{"compound": "Be₂ZrW₂ReOs₂", "space_group": "No. 166", "method": "ML-r²SCAN", "predicted band gap [eV]": 0.0}
{"compound": "Na₅YO₅", "space_group": "No. 12", "method": "ML-r²SCAN+U", "predicted band gap [eV]": 2.2}
{"compound": "Sr2MgSi2Pd3", "space_group": "I-42m", "method": "ML-r²SCAN", "predicted band gap [eV]": 0.0}
{"compound": "Al₄Bi₄W₄S₃O₂₁", "space_group": "No. 2", "method": "ML-TASK", "predicted band gap [eV]": 2.3}
{"compound": "TiRh₅Ga₂", "space_group": "No. 116", "method": "ML-r²SCAN", "predicted band gap [eV]": 0.0}
{"compound": "SrSc₂MgAu₄", "space_group": "No. 166", "method": "ML-r²SCAN", "predicted band gap [eV]": 0.0}
{"compound": "Ge₃₁MoSn₈O₂₄", "space_group": "No. 160", "method": "ML-r²SCAN+rVV10", "predicted band gap [eV]": 0.5}
{"compound": "Y₅Sn₄Te", "space_group": "No. 59", "method": "ML-r²SCAN", "predicted band gap [eV]": 0.0}
{"compound": "RuEr(SeO3)F2", "space_group": "P21/c", "method": "ML-r²SCAN", "remark": "4f levels left out", "predicted band gap [eV]": 1.0}
{"compound": "HfNiIr₂", "space_group": "No. 12", "method": "ML-r²SCAN", "predicted band gap [eV]": 0.0}
{"compound": "Zr₂TiInC", "space_group": "No. 123", "method": "ML-r²SCAN", "predicted band gap [eV]": 0.0}
{"compound": "Nb2Cr2C3", "space_group": "R-3m", "method": "ML-PBEsol", "predicted band gap [eV]": 0.0}